Estimates, from a fitted model

# ML-estimated electron affinity χ [eV]; ML-estimated volume per atom [Å³ per atom]; ML-estimated Debye temperature Θ_D [kelvins]; ML-estimated bulk modulus [GPa]; ML-estimated melting temperature [K]
BaGeSe<sub>2</sub>: 2.8 30 193 34 1300
SnTl<sub>2</sub>BaS<sub>4</sub>: 3.4 28 165 25 1100
SeO: 4.1 18.8 189 19 500
Cr<sub>2</sub>Rb<sub>2</sub>CsSb<sub>5</sub>: 2.6 36 146 20 980
SnH<sub>6</sub>CNF<sub>3</sub>: 2.4 10.1 251 16 400
BaSrTb2Te5: 3.3 35 182 38 1700
Li<sub>2</sub>Te<sub>0.68</sub>S<sub>0.32</sub>: 1.9 20 332 30 1500
CdHgS<sub>4</sub>Fe<sub>4</sub>O<sub>4</sub> (I-4, tetragonal): 4.3 17.7 264 60 1200